- SrZr0.25Ti0.75O3/KTa0.5Sb0.5O3 on NdScO3(001): an ML model of a dielectric-dependent hybrid with spin–orbit coupling (remark: this method failed a lab check) electron barrier from SrZr₀.₂₅Ti₀.₇₅O₃ into KTa₀.₅Sb₀.₅O₃ 0.60 eV
- Al₈PAs₇ (No. 216), Alᵢ migration, ion charge: 3, path: the easiest: ML-r2SCAN on a learned potential's paths E_mig 1.30 eV